Estimates for ideal, clean interfaces

Crystal, Functional, Remark, Work of separation [J/m²]
orthorhombic ScGe (010) on an α-Li3N (10-10) substrate, surrogate r²SCAN+rVV10, this method failed a lab check: work of separation, 1.7
Pt3Sn (111)–MoC (10−10) (tungsten carbide type) interface, surrogate r²SCAN+rVV10, "this method has passed no lab check, and failed one on pairs that react", 3.2
pyrite-type PdSb2 (111) on a hexagonal Ta2AlC (0001) substrate, surrogate r²SCAN+rVV10, -, 3.4
fcc Pd (111) on an orthorhombic Al4CO4 (010) substrate, surrogate r²SCAN+rVV10, this method failed a lab check: work of separation, 1.6
tetragonal ZrSiS (001) on a β-In2S3 (001) substrate, surrogate r²SCAN+rVV10, this method failed a lab check: work of separation, 0.4
hexagonal K3As (10-11) on a tetragonal BiOCl (001) substrate, surrogate r²SCAN+rVV10, -, 0.5
hexagonal Ti (10-10) on a cubic PbS (111) substrate, surrogate r²SCAN+rVV10, this method failed a lab check: work of separation, 2.9
orthorhombic LaYO3 (100) on an orthorhombic SiSe2 (010) substrate, surrogate r²SCAN+rVV10, -, 0.4
fcc Pd (111) on a cubic ZrRu (111) substrate, surrogate r²SCAN+rVV10, -, 4.4
fcc Au (100) on a L12 ThRh3 (110) substrate, surrogate r²SCAN+rVV10, -, 3.3
P6/mmm SrPd5(0001) on C2/m NbTe2(20-1), surrogate r²SCAN+rVV10, -, 1.8
tetragonal PtS (101) on a cubic BaZrO3 (110) substrate, surrogate r²SCAN+rVV10, -, 1